Calculated results with some random noise added

approximate r2SCAN meta-GGA gives vacancy-assisted diffusion of substitutional Mg on Au sites in fcc Au a migration barrier (in all three dimensions) of 0.29 eV.
approximate r2SCAN meta-GGA gives B interstitial migration in wurtzite AlN (singly negative, unpaired electrons: 2) (remark: If the spin changes on the way, to 0 unpaired electrons, the barrier in r2SCAN could be as low as 0.70 eV; In HSE06 the form with 0 unpaired electrons is 0.08 eV lower, and its own barrier is 0.64 eV) a migration barrier (within the (0 0 1) plane) of 1.69 eV.
approximate r2SCAN meta-GGA predicts that S migration by the interstitial mechanism in BeO (P63mc) (wurtzite, charge -2) has a migration barrier (in all three dimensions) of 3.87 eV.
approximate HSE06 hybrid DFT gives P interstitial migration in hexagonal La2O3 (net charge +5) (remark: The lowest form's or the saddle's largest moves, in the smaller cell and then in HSE06, add up to over 0.8 Å, so HSE06's value is less sure) a migration barrier (within the (0 0 1) plane) of 2.72 eV.
approximate r2SCAN meta-GGA predicts that C migration by the interstitial mechanism in HfO2 (Pca21) (polar orthorhombic, charge -2) has a migration barrier (along [0 0 1]) of 0.93 eV.
approximate HSE06 hybrid DFT predicts that B migration by the interstitial mechanism in TiO2 (P42/mnm) (rutile, charge +3) has a migration barrier (along [0 0 1]) of 0.68 eV.
approximate r2SCAN meta-GGA predicts that Co interstitial migration in zircon-type HfSiO4 (singly positive, unpaired electrons: 2) (remark: By the program's test, r2SCAN's top is a crossing of two electronic states, and not a smooth saddle) has a migration barrier (along [0 0 1]) of 0.56 eV.
approximate HSE06 hybrid DFT predicts that Ni interstitial migration in corundum Al2O3 (net charge 0) has a migration barrier (in all three dimensions) of 1.54 eV.
approximate r2SCAN meta-GGA predicts that vacancy-assisted diffusion of substitutional F on N sites in wurtzite GaN (triply positive) (remark: The guest and the vacancy have formal charges of one sign, so they may repel, and be kept together only by the definition) has a migration barrier (within the (0 0 1) plane) of 3.12 eV.
approximate HSE06 hybrid DFT predicts that Na interstitial migration in α-quartz GeO2 (singly positive) (remark: 1 of the search's elastic bands or relaxations gave no result, which could hide a lower path) has a migration barrier (along [0 0 1]) of 0.13 eV.
approximate r2SCAN meta-GGA predicts that vacancy-assisted diffusion of substitutional vanadium on Ta sites in WC-type TaN has a migration barrier (within the (0 0 1) plane) of 3.18 eV.
approximate r2SCAN meta-GGA gives Si migration by the vacancy mechanism in GaSb (F-43m) (zinc-blende, on Ga's site, paired with a vacancy of Ga, charge -2) a migration barrier (in all three dimensions) of 2.04 eV.
approximate r2SCAN meta-GGA predicts that Zr interstitial migration in ordered zinc-blende Si0.5Ge0.5 (net charge 0, unpaired electrons: 2) has a migration barrier (in all three dimensions) of 2.42 eV.
approximate r2SCAN meta-GGA gives vacancy-assisted diffusion of substitutional Zn on Sc sites in bixbyite Sc2O3 (net charge -4) (remark: The guest and the vacancy have formal charges of one sign, so they may repel, and be kept together only by the definition) a migration barrier (in all three dimensions) of 2.21 eV.
approximate r2SCAN meta-GGA predicts that Ni interstitial migration in zinc-blende ZnS (net charge 0) has a migration barrier (in all three dimensions) of 0.66 eV.
approximate r2SCAN meta-GGA gives Si interstitial migration in bixbyite Y2O3 (net charge 0) a migration barrier (in all three dimensions) of 1.38 eV.
approximate r2SCAN meta-GGA gives Zn interstitial migration in rhombohedral TaLiO3 (doubly positive) a migration barrier (within the (0 0 1) plane) of 1.99 eV.
approximate HSE06 hybrid DFT predicts that Br interstitial migration in 3C-SiC (singly positive) (remark: r2SCAN's barrier changed by -0.31 eV from the smaller supercell to the larger, so it may not be converged in the cell's size; In r2SCAN a form with the displaced host atom further from the guest, or the host further rearranged, lies up to 0.4 eV below the lowest compact form) has a migration barrier (in all three dimensions) of 0.95 eV.
approximate r2SCAN meta-GGA predicts that H interstitial migration in zinc-blende ZnSe (singly positive) has a migration barrier (in all three dimensions) of 0.48 eV.